Machine-learning estimates

ML-r2SCAN meta-GGA gives the ZrHfN2(113) surface (#123) a work function of 2.32 eV. ML-RPBE gives the RuAlSb(100) surface (#64) an adsorption energy of H by RPBE of 0.01 eV. ML-r2SCAN meta-GGA predicts that Mg4SnSi (R-3m) (remark: without LO-TO splitting) has a highest zone-center phonon frequency of 289 cm⁻¹. ML-r²SCAN+rVV10 predicts that the (001) surface of Sr4TiCu2AgSb4Pd3 (P-4m2) has a surface energy of 0.89 J/m².